Machine-learning estimates for real and hypothetical materials (not calculations):

Calculations on the SrO(110)–Cr(110) interface with ML-r2SCAN+rVV10 with HSE06 band edges yield a Schottky barrier to the conduction band of 0.90 eV.
With ML-GGA-PBEsol, we obtain for Ca8Mn2GeIr5Ru2 in P4/mmm, tetragonal a modulus of rigidity (G) of 35.4 GPa.
Calculations on the largely disordered RuZn/amorphous HfO2 interface with ML-r²SCAN (remark: a learned potential made the glass; this method failed a lab check) yield an effective gate work function φ_m,eff of 4.32 eV.
Calculations on substitutional Sb on the Se site in Sr3SeO6 in Cc, monoclinic with ML-r2SCAN with HSE06 band edges (remark: further charges may be stable) yield a (+/0) charge transition level above the VBM of 0.72 eV.